| formula | symmetry | case | theory | remark | result |
|---|---|---|---|---|---|
| (100) TiZnCuKS4 surface | Ama2 | - | ML-r²SCAN | - | surface energy 0.23 J/m² |
| Ir(111) bonded to MoC(10−11) | - | - | ML-r2SCAN+rVV10 | this method failed a lab check | work of separation 4.60 J/m² |
| Na2N2O4 | Pbam | - | ML-r²SCAN | - | static dielectric constant 4.79 |
| CuBaGe2O6 | C2/c | - | ML-r2SCAN+U, with HSE06's ε∞ | - | static dielectric constant 9.3 |
| (310) NbGePC surface | Cm | - | ML-BEEF-vdW, on RPBE's structures | - | adsorption energy of CO by BEEF-vdW -0.97 eV |
| monolayer MoS2 on ZrSiTe | - | - | ML-r2SCAN+rVV10 with HSE06 band edges | this method failed a lab check | electron barrier 0.81 eV |
| BiCa6SbI6 | I4mm | neutral iodine vacancy defect, I-rich limit | ML-r2SCAN+rVV10 | - | formation energy 3.70 eV |
| melt-quenched amorphous Sb23Se23S54 | - | - | an ML model of a learned potential | - | density 3.81 g/cm³ |
| TcTi2Si6 | C222 | - | ML-r²SCAN | - | predicted band gap 0.00 eV |
| Fd-3m CoAl2O4(100) on P4mm BaTiO3(100) | - | - | ML-r2SCAN+rVV10 | this method failed a lab check | work of separation 2.22 J/m² |
| cubic NaCl(100)/orthorhombic perovskite BaTiO3(010) heterojunction | - | - | ML-r2SCAN+rVV10 with HSE06 band edges | - | valence offset (film less substrate) -0.71 eV |
| Ge2Si2BrCl | P-3m1 | - | ML-r²SCAN | - | formation energy -0.43 eV per atom |
| IrY6I10 | P-1 | - | ML-HSE | - | predicted band gap 0.45 eV |
| NiSb2 on top of BeTe(110) | - | - | ML-r²SCAN | - | interface energy 0.93 J/m² |
| IrCuGaAlSe5 | P2 | - | ML-r2SCAN+rVV10 | - | hole mass 1.01 m_e |
| SnPdBaSb | Cmcm | - | ML-r2SCAN+rVV10 | - | formation energy -0.87 eV per atom |